Task: estimate the ML-r²SCAN result for intermetallic Fe₂InAl₃ (P4/mmm, No. 123).
Answer: elastic tensor component C33 128 GPa

Q: What does ML-r²SCAN give for Sr2YGe2As4 (P1)?
A: The elastic tensor component C33 is 87 GPa.

Q: What does ML-r²SCAN+U give for YAgCdF₆ (yttrium silver cadmium fluoride) (P4₂nm, No. 102)?
A: The elastic tensor component C33 is 109 GPa.

Task: estimate the ML-r²SCAN result for CsCrSnSe₄ (cesium chromium tin selenide) (Imma, No. 74).
Answer: elastic tensor component C33 56 GPa

Q: What does ML-r²SCAN give for intermetallic YCa₃Ga (P2₁/m, No. 11)?
A: The elastic tensor component C33 is 50 GPa.

Q: What does ML-r²SCAN give for Zr3Ni4Ge2Si2 (Immm)?
A: The elastic tensor component C33 is 336 GPa.

Q: What does ML-r²SCAN give for Ag2NiGeSe4 (P1)?
A: The elastic tensor component C33 is 73 GPa.

Q: What does ML-r²SCAN+rVV10 and r²SCAN give for LiPbPaS₄ (lithium lead protactinium sulfide) (Imma, No. 74)?
A: The elastic tensor component C33 is 66 GPa.

Task: estimate the ML-r²SCAN result for intermetallic La₃ScZn₄ (P4/mmm, No. 123).
Answer: elastic tensor component C33 78 GPa

Q: What does ML-r²SCAN give for intermetallic Y₃Zn₂₄Cu₈Pd₅ (P31m, No. 157)?
A: The elastic tensor component C33 is 174 GPa.

Q: What does ML-r²SCAN+rVV10 give for intermetallic V₂AuBi₄ (R3̄m, No. 166)?
A: The elastic tensor component C33 is 86 GPa.

Task: estimate the ML-r²SCAN result for intermetallic MnSn₄ (I4/mmm, No. 139).
Answer: elastic tensor component C33 100 GPa

Task: estimate the ML-r²SCAN result for intermetallic MnMgZn (P6₃/mmc, No. 194).
Answer: elastic tensor component C33 139 GPa

Task: estimate the ML-r²SCAN+rVV10 result for Pd₂Sn₂MgCaN₄ (P2/c, No. 13).
Answer: elastic tensor component C33 177 GPa

Q: What does ML-r²SCAN give for Ba₂CaF₆ (barium calcium fluoride) (P3̄m1, No. 164)?
A: The elastic tensor component C33 is 112 GPa.

Q: What does ML-r²SCAN+rVV10 give for U₃HfSb₅ (uranium hafnium antimonide) (P6₃/mcm, No. 193)?
A: The elastic tensor component C33 is 132 GPa.

Q: What does ML-r²SCAN give for La₂Zn₂Ag₂SbPt (Pmmn, No. 59)?
A: The elastic tensor component C33 is 113 GPa.

Task: estimate the ML-r²SCAN result for Mo₃Ge₂Si₄ (Immm, No. 71).
Answer: elastic tensor component C33 456 GPa

Q: What does ML-r²SCAN give for Mo2Si3 (I4/mmm)?
A: The elastic tensor component C33 is 466 GPa.

Q: What does ML-r²SCAN+rVV10 give for GaInSb2 (P-4m2)?
A: The elastic tensor component C33 is 77 GPa.

Q: What does ML-r²SCAN+U give for Ba2CoHfO6 (P21/c)?
A: The elastic tensor component C33 is 270 GPa.

Task: estimate the ML-r²SCAN result for intermetallic WPd₄Ag (Pmmm, No. 47).
Answer: elastic tensor component C33 311 GPa

Task: estimate the ML-r²SCAN result for Ni14RhCu (Amm2).
Answer: elastic tensor component C33 338 GPa

Task: estimate the ML-r²SCAN+rVV10 result for Ca₂IrBr₈ (calcium iridium bromide) (C2/m, No. 12).
Answer: elastic tensor component C33 34 GPa